Surrogate-model predictions

| Formula | Functional | Remark | Work of separation [J/m²] |
|---|---|---|---|
| Im-3m V(110) on P63/mcm Zr5Al3C(10-10) | estimated r2SCAN+rVV10 | - | 3.79 |
| CoGa$_3$(100) [P4$_2$/mnm]/CaMg$_2$Sb$_2$(10-11) [P-3m1] | estimated r2SCAN+rVV10 | this method failed a lab check: work of separation | 1.03 |
| RhSi(110) [P2$_1$3]/PbTiO$_3$(100) [P4mm] | estimated r2SCAN+rVV10 | this method failed a lab check: work of separation | 1.27 |
| ZrB$_2$(10-11) [P6/mmm]/BeO(11-20) [P6$_3$mc] | estimated r2SCAN+rVV10 | this method failed a lab check: work of separation | 0.69 |
| Cmcm FeAl6(111) on P21/m NbSe3(001) | estimated r2SCAN+rVV10 | - | 1.08 |
| Au(111) [Fm-3m]/HfSi$_2$(010) [Cmcm] | estimated r2SCAN+rVV10 | - | 3.13 |
| Fm-3m Ni(100) on Fm-3m NbN(100) | estimated r2SCAN+rVV10 | - | 2.89 |
| Ni$_3$C(10-14) [R-3c]/Pd$_3$S(001) [Cmcm] | estimated r2SCAN+rVV10 | - | 3.39 |
| TaIrTe$_4$(001) [Pmn2$_1$]/Pa(110) [I4/mmm] | estimated r2SCAN+rVV10 | - | 1.51 |
| P63/mmc Pt2Si3(0001) on I4/mmm Y2BiO2(101) | estimated r2SCAN+rVV10 | - | 1.8 |
| NbIr$_3$(100) [Pm-3m]/PtGeSe(010) [Pca2$_1$] | estimated r2SCAN+rVV10 | this method failed a lab check: work of separation | 2.71 |
| ZrRh$_3$(100) [Pm-3m]/NdHg(110) [Pm-3m] | estimated r2SCAN+rVV10 | - | 3.62 |
| P63/mmc WSe2(0001) on I4/mmm Cs2HgO2(001) | estimated r2SCAN+rVV10 | - | 0.26 |
| Pm-3m CsPbBr3(110) on Fm-3m BaO(100) | estimated r2SCAN+rVV10 | - | 0.29 |
| Ir$_3$Ge$_7$(100) [Im-3m]/ScPdSb(100) [F-43m] | estimated r2SCAN+rVV10 | this method failed a lab check: work of separation | 2.1 |
| P4/mmm CoPt(100) on P4/mbm YB4(110) | estimated r2SCAN+rVV10 | - | 4.16 |